Machine-learning estimates, not calculations

With surrogate r2SCAN+rVV10, we obtain for Pm-3m PaIr3(111) on I41/amd BaCu2O2(100) (remark: this method failed a lab check: work of separation) a work of separation W$_{sep}$ of 2.15 J m⁻².
Calculations on bcc W(100) grown on orthorhombic HfSi$_2$(010) with surrogate r2SCAN+rVV10 yield a work of separation W$_{sep}$ of 4.91 J m⁻².
With surrogate r2SCAN+rVV10, we obtain for PbFCl-type CaHBr(001) grown on cubic TlBr(110) a work of separation W$_{sep}$ of 0.24 J m⁻².
With surrogate r2SCAN+rVV10, we obtain for P63/mmc AuSn(10-10) on P42/mnm RuO2(101) a work of separation W$_{sep}$ of 1.34 J m⁻².
Calculations on R-3m Sb(0001) on F-43m SiGe(110) with surrogate r2SCAN+rVV10 (remark: this method failed a lab check: work of separation) yield a work of separation W$_{sep}$ of 0.86 J m⁻².
Calculations on TiSi$_2$(001) (Fddd) grown on cubic Ge(111) with surrogate r2SCAN+rVV10 (remark: this method failed a lab check: work of separation) yield a work of separation W$_{sep}$ of 1.91 J m⁻².
With surrogate r2SCAN+rVV10, we obtain for CoAl(110) on Sr-ended SrZrO3(101) (orthorhombic perovskite structure) (remark: this method failed a lab check: a work of adhesion's change between two substrates) a work of separation W$_{sep}$ of 1.24 J m⁻².
Calculations on zinc-blende AlSb(110) grown on pyrite-type PtAs$_2$(100) with surrogate r2SCAN+rVV10 yield a work of separation W$_{sep}$ of 1.19 J m⁻².
With surrogate r2SCAN+rVV10, we obtain for La(001) bonded to WC-terminated W$_2$C(110) (remark: this method has passed no lab check, and failed one on pairs that react) a work of separation W$_{sep}$ of 3.28 J m⁻².
Calculations on P63/mmc Tm(10-11) on Pm-3m FeCo(110) with surrogate r2SCAN+rVV10 yield a work of separation W$_{sep}$ of 3.6 J m⁻².
With surrogate r2SCAN+rVV10, we obtain for Fm-3m Co2FeAl(111) on Pnma SnS(100) (remark: this method failed a lab check: work of separation) a work of separation W$_{sep}$ of 1.8 J m⁻².
With surrogate r2SCAN+rVV10, we obtain for L12 ScRh$_3$(110) grown on cubic Ca(111) a work of separation W$_{sep}$ of 2.95 J m⁻².